Learned estimates of DFT results (not first-principles results)

When Cs2NaLuAs2 (cesium sodium lutetium arsenide) (No. 72) is calculated with ML-r2SCAN+rVV10, the predicted spin-orbit-corrected direct band-gap energy is 1.7 eV.